Compound	Functional	Remark	Ideal work of separation (W_sep) [J/m^2]
P63/mmc RhTe(10-11) deposited on F-43m SiC(100)	ML-r²SCAN+rVV10	this method failed a lab check	3.29
Fm-3m LiBr(100) deposited on I4/mmm MoSi2(001)	ML-r²SCAN+rVV10	this method failed a lab check	0.41
F-43m InP(111)B on Im-3 IrSb3(110)	ML-r²SCAN+rVV10	this method failed a lab check	1.63
Pm-3m RbGeI3(110) deposited on P21/c Co2Al9(001)	ML-r²SCAN+rVV10	this method failed a lab check	0.87